ML-r2SCAN gives Sr2Sb2O7 weberite (temperature: 300 K) a frequency below which heat is carried (50%) of 63 cm-1. ML-r2SCAN predicts that W63La37 amorphous alloy (remark: a learned potential made the glass) has a mean bond length of 3.20 Å. ML-r²SCAN+rVV10 predicts that Pr4GaIr3 in Pmm2 has a states at Fermi level of 0.57 per eV per atom. ML-r²SCAN + spin-orbit coupling gives Rb3MoO(SH)S3 in Pmn2_1 a r2SCAN gap with the coupling of 2.1 eV.